Estimated by a model fitted to DFT

4H-SiC, Co interstitial carrying total charge +1 by ML-estimated HSE06 => activation energy for migration 2.23 eV